# Estimates from a network trained on simulations for real and hypothetical materials

Crystal & Method & Remark & Work of separation per unit area [J m-2] \\
\hline
trigonal PdTe$_2$(0001) on top of monoclinic Ga$_2$O$_3$(100) & ML-r2SCAN+rVV10 & this method failed a lab check & 0.40 \\